Estimated by a model fitted to DFT

TmMg(110) (Pm-3m) deposited on YH2(111) (Fm-3m) was studied in ML-r²SCAN+rVV10, where its ideal work of separation (W_sep) equals 1.57 J m⁻². Fm-3m SrCl2(110) on P-3m1 SrMg2N2(10-11) was studied in ML-r²SCAN+rVV10, where its ideal work of separation (W_sep) equals 0.4 J m⁻². Within ML-r²SCAN+rVV10, Co2AlSi2(01-11) (P-3m1) deposited on FePt(001) (P4/mmm) is found to have an ideal work of separation (W_sep) of 4.65 J m⁻². Within ML-r²SCAN+rVV10, ZrRu(110) (Pm-3m) deposited on Pt2Ge3(100) (Pnma) is found to have an ideal work of separation (W_sep) of 3.51 J m⁻². Ba2In2O5(100) (Ima2) deposited on Ba3In2O6(001) (I4/mmm) was studied in ML-r²SCAN+rVV10, where its ideal work of separation (W_sep) equals 1.28 J m⁻². Within ML-r²SCAN+rVV10, F-43m CdS(110) on F-43m NbFeSb(100) is found to have an ideal work of separation (W_sep) of 1.52 J m⁻². Ti2N(210) (P4_2/mnm) deposited on HgPo(100) (Fm-3m) was studied in ML-r²SCAN+rVV10, where its ideal work of separation (W_sep) equals 2.63 J m⁻². Ca2PI(10-14) (R-3m) deposited on KHgF3(110) (Pm-3m) was studied in ML-r²SCAN+rVV10, where its ideal work of separation (W_sep) equals 1.51 J m⁻².